Machine-learned estimates follow: all values approximate what the named method would give, and none is a calculation or measurement. Some random noise has been added.

Question: For the nearest-neighbour pair of W at an interstitial site and one Ni atom in an interstitial position in SnO2 (P42/mnm), what is the binding energy (cost of moving the two defects far apart, all species neutral) in ML-estimated HSE06? Answer: 0.5 eV.
As for an interstitial Ni atom trapped at the V_O defect in cuprite Cu2O, the binding energy (energy released when two neutral defects form a neutral pair) with ML-estimated HSE06 comes out at about 1.0 eV.
For a pair of adjacent defects in La2O3 (P-3m1) comprising Ca occupying one La site and Se occupying one O site, the ML-estimated HSE06 binding energy (energy released when two neutral defects form a neutral pair) is 0.1 eV.
For the nearest-neighbour configuration of a single Na interstitial and a single Te atom replacing O in wurtzite BeO, the neutral-pair binding energy at the ML-estimated HSE06 level of theory is about 0.1 eV.
Turning to a pair of adjacent defects in AlN (P63mc) comprising the Hf_i defect and the Si-on-N substitution, the ML-estimated HSE06 binding energy (energy released when two neutral defects form a neutral pair) amounts to 5.0 eV.
For reference, the ML-estimated HSE06 pair binding energy for a single B interstitial and one Zn atom in an interstitial position in adjacent positions in the La2O3 (P-3m1) lattice (remark: all defects neutral) is 2.1 eV.
Q: What is the ML-estimated HSE06 pair binding energy (energy of the isolated neutral defects minus that of the neutral pair) for zinc-blende BAs with F occupying one As site sitting right next to Hf on the B sublattice? A: 3.4 eV.
The table lists the ML-estimated HSE06 pairwise binding energy for Mn on the La sublattice paired with substitutional Bi on the O site at nearest-neighbour distance in La2O3 (P-3m1) (remark: all defects neutral) as 2.79 eV.
Question: For an extra Cr atom between lattice sites in the first coordination shell of interstitial Ni in orthorhombic Si2N2O, what is the association energy (energy released on pairing, with all species neutral) in ML-estimated HSE06? Answer: 1.94 eV.
The ML-estimated HSE06 value of the defect binding energy (pair and separate parts all uncharged, positive means bound) for a pair of adjacent defects in hafnon, HfSiO4 comprising B substituting for Hf and the Fe-on-Si substitution is about 2.0 eV.
Next is a complex of Si on the Ce sublattice and interstitial Zn at nearest-neighbour separation in fluorite CeO2, where ML-estimated HSE06 puts the association energy (energy released on pairing, with all species neutral) at 2.5 eV.
Using ML-estimated HSE06, we find that the pair binding energy (energy of the isolated neutral defects minus that of the neutral pair) for one vanadium atom in an interstitial position and the Nb interstitial on neighbouring sites in ZnTe (F-43m) is 2.2 eV.
Within ML-estimated HSE06, the pairing energy (isolated neutral defects minus neutral pair, positive if bound) for a complex of one Zn atom in place of a host Ga atom and a single In vacancy at nearest-neighbour separation in InGaAs2 comes to 0.0 eV.
[ML-estimated HSE06] The neutral-pair binding energy (positive when the pair is more stable than its separate neutral parts) for the nearest-neighbour pair of a single Ta interstitial and one Be atom in place of a host Ti atom in tetragonal SrTiO3 is 8.47 eV.
Density functional theory with ML-estimated HSE06 puts the pair binding strength (energy by which the neutral pair lies below its separate neutral constituents) for the Ti_i defect in the first coordination shell of Zn substituting for Ga in zinc-blende GaP at 2.3 eV.
